compound  symmetry  theory  bulk resistivity at room temperature [μΩ·cm]
Ta3AgSi  P4/mbm  ML-DFT-r2SCAN  49
LaIr2GeRh  I4mm  ML-DFT-r2SCAN  26.5
CaHg3  Pm-3m  ML-DFT-r2SCAN  20.5
EuRu2  P-6m2  ML-DFT-PBEsol  37.5
Zr2Al7B7O8  P1  ML-DFT-r2SCAN  30.2
PaB4  P4/mbm  ML-PBEsol+SOC  21.0
LaMg2Cu9  P63/mmc  ML-DFT-r2SCAN  24.4
SiGe2Se6  R3m  ML-DFT-r2SCAN  73